Estimated by a model fitted to DFT

ML-predicted HSE run on monoclinic HfO2 (space group P21/c), vacancy of Hf next to interstitial N finished: association energy for neutral pair from neutral constituents (positive = bound) = 4.99 eV